Estimates, from a fitted model

# ML-estimated highest phonon frequency [cm⁻¹]; ML-estimated polycrystalline bulk modulus [GPa]; ML-estimated volume per atom [Å³/atom]; ML-estimated heat conductivity [W/mK]; ML-estimated θ_D [K]
LiNaC₂, 2009 28.6 15.22 4.70 390
MnZnGd₂O₆, 652 177 11.34 2.27 410
CrNiS4, 465 81 15.82 3.98 420
ScSbSe, 237 71 22.9 9.9 280
CoPSSm, 365 100 17.68 7.3 360
Sr₃MgSb₁.₅Nb₀.₅O₉, 806 142 12.72 2.47 500
Ag₀.₉₅Cu₀.₀₅Te₂Cl (No. 14), 210 27.0 28.6 0.464 140
CrH₂, 1428 100 6.82 20.6 640